{"formula": "amorphous 32SnO₂-30WO₃-19GeO₂-19ZnO (mol%)", "xc": "ML-r2SCAN+rVV10", "remark": "a learned potential made the glass", "ΔE_f [eV/atom]": -1.89}
{"formula": "amorphous 99SiO₂-1La₂O₃ (mol%)", "xc": "ML-r2SCAN+rVV10", "remark": "a learned potential made the glass", "ΔE_f [eV/atom]": -2.99}
{"formula": "amorphous Si41B35Ga24 oxide", "xc": "ML-r2SCAN+rVV10", "remark": "a learned potential made the glass", "ΔE_f [eV/atom]": -2.56}
{"formula": "amorphous 64.3Al₂O₃-26.1BaO-9.6Li₂O (mol%)", "xc": "ML-r2SCAN+rVV10", "remark": "a learned potential made the glass", "ΔE_f [eV/atom]": -3.18}
{"formula": "amorphous Al87Mg13 oxynitride with 55% N", "xc": "ML-r2SCAN+rVV10", "remark": "a learned potential made the glass", "ΔE_f [eV/atom]": -2.11}
{"formula": "amorphous 80.2SiO₂-19.8Ta₂O₅ (mol%)", "xc": "ML-r2SCAN+rVV10", "remark": "a learned potential made the glass", "ΔE_f [eV/atom]": -2.97}
{"formula": "amorphous In41Zn38Ga21 oxide", "xc": "ML-r2SCAN+rVV10", "remark": "a learned potential made the glass", "ΔE_f [eV/atom]": -1.75}
{"formula": "amorphous 82.2GeO₂-5.9Y₂O₃-9.7TeO₂-2.2Al₂O₃ (mol%)", "xc": "ML-r2SCAN+rVV10", "remark": "a learned potential made the glass", "ΔE_f [eV/atom]": -1.92}
{"formula": "amorphous Si56Sn24B20 oxide", "xc": "ML-r2SCAN+rVV10", "remark": "a learned potential made the glass", "ΔE_f [eV/atom]": -2.53}
{"formula": "a-Al₀.₅₃Y₀.₂₄Ta₀.₂₃O₀.₈₁₂N₀.₆₁₂", "xc": "ML-r2SCAN+rVV10", "remark": "a learned potential made the glass", "ΔE_f [eV/atom]": -2.50}
{"formula": "a-Se₃₇Sb₃₁Te₃₂", "xc": "ML-r2SCAN+rVV10", "remark": "a learned potential made the glass", "ΔE_f [eV/atom]": -0.08}
{"formula": "a-S₂₈K₁₆Se₅₆", "xc": "ML-r2SCAN+rVV10", "remark": "a learned potential made the glass", "ΔE_f [eV/atom]": -0.17}
{"formula": "a-P₈Te₄₁Se₅₁", "xc": "ML-r2SCAN+rVV10", "remark": "a learned potential made the glass", "ΔE_f [eV/atom]": 0.08}
{"formula": "amorphous Co76Hf24", "xc": "ML-r2SCAN meta-GGA", "remark": "a learned potential made the glass", "ΔE_f [eV/atom]": -0.09}
{"formula": "amorphous 43.9Ga₂O₃-56.1ZrO₂ (mol%)", "xc": "ML-r2SCAN+rVV10", "remark": "a learned potential made the glass", "ΔE_f [eV/atom]": -2.70}
{"formula": "amorphous W80Zr16As4 oxide", "xc": "ML-r2SCAN+rVV10", "remark": "a learned potential made the glass", "ΔE_f [eV/atom]": -2.39}
{"formula": "amorphous 75.9SiO₂-21.5HfO₂-2.6P₂O₅ (mol%)", "xc": "ML-r2SCAN+rVV10", "remark": "a learned potential made the glass", "ΔE_f [eV/atom]": -3.06}
{"formula": "amorphous Te50Si37Ti13 oxide", "xc": "ML-r2SCAN+rVV10", "remark": "a learned potential made the glass", "ΔE_f [eV/atom]": -2.04}
{"formula": "Ni₇₆B₂₄ metallic glass", "xc": "ML-r2SCAN meta-GGA", "remark": "a learned potential made the glass", "ΔE_f [eV/atom]": -0.10}
{"formula": "a-As₂₇In₁₇Se₅₆", "xc": "ML-r2SCAN+rVV10", "remark": "a learned potential made the glass", "ΔE_f [eV/atom]": -0.26}
{"formula": "Co₇₃B₁₇C₁₀ metallic glass", "xc": "ML-r2SCAN meta-GGA", "remark": "a learned potential made the glass", "ΔE_f [eV/atom]": 0.13}
{"formula": "amorphous Fe49Si17Hf17Zr17 oxide", "xc": "ML-r2SCAN+rVV10", "remark": "a learned potential made the glass", "ΔE_f [eV/atom]": -2.89}
{"formula": "amorphous 89.5SiO₂-10.5K₂O (mol%)", "xc": "ML-r2SCAN+rVV10", "remark": "a learned potential made the glass", "ΔE_f [eV/atom]": -2.91}
{"formula": "amorphous 90.7BaO-9.3Al₂O₃ (mol%)", "xc": "ML-r2SCAN+rVV10", "remark": "a learned potential made the glass", "ΔE_f [eV/atom]": -2.95}